Machine-learning estimates, not calculations

1. o-hafnium oxide in Pca2<sub>1</sub>, arsenic atom occupying a hafnium lattice site neighboring a magnesium atom occupying a hafnium lattice site (AsHf–MgHf): ML-estimated HSE06 binding energy E<sub>b</sub> (> 0 is attractive) for (As<sub>Hf</sub>-Mg<sub>Hf</sub>)<sup>-5</sup> formed from As<sub>Hf</sub><sup>-3</sup> + Mg<sub>Hf</sub><sup>-2</sup> -0.51 eV